Estimates for ideal, clean interfaces

CoAl(110) on Ru-ended RuSi(111) (caesium chloride structure) was studied in ML-predicted r2SCAN+rVV10 (remark: this method has passed no lab check, and failed one on pairs that react), where its separation work equals 3.58 J/m².
Within ML-predicted r2SCAN+rVV10, a NiGe(101) [Pnma]/Ta(110) [Im3̄m] junction is found to have an ideal work of separation (W_sep) of 4.24 J/m².